| crystal | space group | system | functional | remark | result |
|---|---|---|---|---|---|
| tantalum-tungsten-boron metallic glass (61 at.% Ta, 19 at.% W and 20 at.% B) | - | - | ML-r2SCAN meta-GGA | a learned potential made the glass | ρ 15.75 g cm⁻³ |
| GaScB6O12 | Cm | - | ML-r2SCAN meta-GGA | - | electronic dielectric constant 2.78 |
| CsKNaLiCr2O8 | P3 | O vacancy | ML-DD-RSH-CAM | further charges may be stable | ε(0/-) − Ev 6.39 eV |
| C12H9Cl3N2Sn | P-1 | - | ML-r2SCAN+rVV10 | - | electron effective mass 4.4 m_0 |
| a-HfO2 covered by Co3Sr | - | - | ML-r2SCAN meta-GGA | a learned potential made the glass; this method failed a lab check | WF_eff 3.32 eV |
| amorphous Sn59Zn27In9Si5 oxide | - | - | ML-r2SCAN+rVV10 | a learned potential made the glass | ρ 6.23 g cm⁻³ |
| LaAs3O9 | Cmcm | (021) surface | ML-r2SCAN meta-GGA | - | VBM depth below vacuum 7.51 eV |
| Ti2SiN4 | Pbam | - | ML-r2SCAN meta-GGA | - | shear modulus 178 GPa |